amorphous Ta52Hf41Al7 oxide by ML-r2SCAN+rVV10 (remark: a learned potential made the glass) → Young's modulus E 114 GPa
ZrWO₅ (Pbcm) by ML-HSE06 → high-frequency dielectric constant 3.8
C2/c SrSiO3(10-1) on P42/nmc ZrO2(001) by ML-r2SCAN+rVV10 (remark: this method failed a lab check) → work of separation per unit area 1.0 J/m²
CsV(SO4)2 (P-3) by ML-r2SCAN+U and HSE06 → low-frequency dielectric constant 6.5
In₂TiS₆ (Cm) by ML-r2SCAN+rVV10 → hole effective mass 1.2 m0
NaNbO₃/PbTiO₃ interface (substrate: SrTiO₃(001)) by an ML model of a dielectric-dependent hybrid+SOC (remark: this method failed a lab check) → CBM of the second layer relative to the first layer 0.2 eV
O₂H₇N₄GeBr (P1̄) by ML-r2SCAN+rVV10 → hole effective mass 6 m0
P63/mcm Ti5Si3(10-11) on Aea2 Si2CN4(100) by ML-r2SCAN+rVV10 with HSE06 band edges (remark: this method failed a lab check) → electron Schottky barrier 2.8 eV